{"formula": "LaCu2Sb2", "sg": "Cmcm, no. 63", "xc": "ML-r2SCAN+rVV10", "bulk modulus B0 [GPa]": 82}
{"formula": "MgCaBa2O4(011) slab", "sg": "Pmn2_1, no. 31", "xc": "ML-DFT (r2SCAN)", "ionization energy [eV]": 3.31}
{"formula": "CuMg12Ni4YO18", "sg": "P4/nmm, no. 129", "xc": "ML-r2SCAN+U", "bulk modulus B0 [GPa]": 172}
{"formula": "Pt2AuAl", "sg": "I4/mmm, no. 139", "xc": "ML-DFT (r2SCAN)", "Drude plasma energy ħΩ_p [eV]": 6.67}
{"formula": "HfCu2Si2(112) slab", "sg": "I4/mmm, no. 139", "xc": "ML-DFT (r2SCAN)", "vacuum work function [eV]": 4.67}
{"formula": "Pt (001)/N-terminated ε-Fe2N-type Ta2N (11−21)", "xc": "ML-r2SCAN+rVV10", "remark": "this method failed a lab check", "W_sep [J m⁻²]": 3.49}
{"formula": "In0.6875Al0.25Ga0.0625As/InP0.375As0.625 interface, strained to InP (001)", "xc": "ML-HSE06+SOC", "remark": "this method failed a lab check", "valence band offset ΔEv (positive if lower in InAs0.625P0.375) [eV]": -0.03}
{"formula": "Nb4V2Ge3C3", "sg": "C2/c, no. 15", "xc": "ML-DFT (r2SCAN)", "Drude plasma energy ħΩ_p [eV]": 3.84}
{"formula": "BaHgSe2", "sg": "Pmc2_1, no. 26", "case": "La atom occupying a Hg lattice site (LaHg), in the growth environment that most promotes this defect", "xc": "ML-r2SCAN+rVV10 with HSE06 band edges", "remark": "further charges may be stable", "formation energy with the Fermi level at midgap [eV]": 0.93}
{"formula": "KCu2As", "sg": "I41/amd", "case": "neutral As vacancy, As-rich", "xc": "ML-r2SCAN+rVV10", "formation enthalpy [eV]": 3.26}
{"formula": "Fm-3m NbC(100) on Cmc21 Bi2SiO5(110)", "xc": "ML-r2SCAN+rVV10", "remark": "this method failed a lab check", "W_sep [J m⁻²]": 0.97}
{"formula": "Lu3InO", "sg": "Pm-3m, no. 221", "xc": "ML-DFT (r2SCAN)", "formation energy per atom [eV/atom]": -1.47}
{"formula": "AgScCo4Se8(110) slab", "sg": "F-43m, no. 216", "xc": "ML-DFT (r2SCAN)", "specific surface energy [J m⁻²]": 0.77}
{"formula": "LiZnGaS3", "sg": "C2221", "xc": "ML-hybrid DFT (HSE06)", "formation energy per atom [eV/atom]": -1.08}
{"formula": "ScZnGaSn", "sg": "Pmmm, no. 47", "xc": "ML-DFT (r2SCAN)", "formation energy per atom [eV/atom]": -0.37}
{"formula": "Rb4CaF6", "sg": "R-3c, no. 167", "xc": "ML-r2SCAN+rVV10", "electron effective mass m* [m0]": 0.53}
{"formula": "single-layer α-In2Se3 (octahedral In down)/VTe2", "xc": "ML-r2SCAN+rVV10", "ideal work of separation (unrelaxed) [J m⁻²]": 0.26}
{"formula": "HfZr4C4", "sg": "I4/m", "case": "(001) surface", "xc": "ML-DFT (r2SCAN)", "vacuum work function [eV]": 3.47}
{"formula": "InN0.14O1.29/single-layer MoTe2 gate stack", "xc": "ML-r2SCAN with hybrid band edges", "remark": "a learned potential made the glass; this method failed a lab check", "electron tunneling barrier [eV]": -1.17}
{"formula": "Rb3TlAt4(11-23) slab", "sg": "R-3m, no. 166", "xc": "ML-r2SCAN+rVV10", "specific surface energy [J m⁻²]": 0.21}
{"formula": "SmHS", "sg": "P6_3/mmc, no. 194", "case": "vacant S site (VS)", "xc": "ML-r2SCAN+rVV10 with HSE06 band edges", "remark": "further charges may be stable; 4f levels left out", "charge-state transition level (-1/0) referenced to the VBM [eV]": 3.03}
{"formula": "TiMn2Rh", "sg": "I4/mmm, no. 139", "xc": "ML-r2SCAN, from the Fermi surface", "mean plasma energy ħω_p [eV]": 3.27}
{"formula": "RbPtF6", "sg": "P-1", "xc": "ML-DFT (r2SCAN)", "predicted band gap [eV]": 0.27}
{"formula": "Au2MgGa(331) slab", "sg": "Fm-3m, no. 225", "xc": "ML-DFT (r2SCAN)", "vacuum work function [eV]": 4.34}